Estimates for ideal, clean interfaces

We ran surrogate r2SCAN+rVV10 on Pm-3m FeCo(110) on Fm-3m CoSi2(111) and found that its ideal work of separation is 3.96 J/m^2.

We ran surrogate r2SCAN+rVV10 on a film of cubic ZrIr3(111) on cubic BaNbO3(111) and found that its ideal work of separation is 4.38 J/m^2.

When the Pt(001)–B-terminated W2B(001) interface is calculated with surrogate r2SCAN+rVV10 (remark: this method has passed no lab check, and failed one on pairs that react), the ideal work of separation is 4.87 J/m^2.

We ran surrogate r2SCAN+rVV10 on P-31m Ta2N(0001) on P63/mmc Ti(0001) and found that its ideal work of separation is 5.81 J/m^2.

When Cm ScAl3N4(010) [wurtzite (11-20)] on R-3 MnTiO3(01-12) is calculated with surrogate r2SCAN+rVV10, the ideal work of separation is 2.85 J/m^2.

When a film of rhombohedral CaPtF6(01-12) on TiO2(101) [I4_1/amd] is calculated with surrogate r2SCAN+rVV10, the ideal work of separation is 0.62 J/m^2.

When a film of cubic HoTl(100) on orthorhombic Ag3Sn(001) is calculated with surrogate r2SCAN+rVV10, the ideal work of separation is 2.29 J/m^2.

We ran surrogate r2SCAN+rVV10 on a film of tetragonal IrO2(110) on cubic Fe(110) and found that its ideal work of separation is 3.44 J/m^2.

When a film of tetragonal MgGeAs2(100) on tetragonal Pb2ZrTiO6(110) [perovskite (100)] is calculated with surrogate r2SCAN+rVV10, the ideal work of separation is 1.49 J/m^2.

When a film of cubic ZrRh3(100) on tetragonal MgAs4(100) is calculated with surrogate r2SCAN+rVV10 (remark: this method failed a lab check: work of separation), the ideal work of separation is 3.2 J/m^2.

When a film of cubic FeCo(110) on cubic Co2MnSi(110) is calculated with surrogate r2SCAN+rVV10, the ideal work of separation is 5.16 J/m^2.

When P6/mmm TiB2(10-11) on Pm-3m YAg(110) is calculated with surrogate r2SCAN+rVV10, the ideal work of separation is 2.66 J/m^2.